Neural-network predictions.

Compound & Symmetry & Theory & High-frequency dielectric constant \\
\hline
CsNa₂GaSe₃ & #148 & ML-r2SCAN & 3.94 \\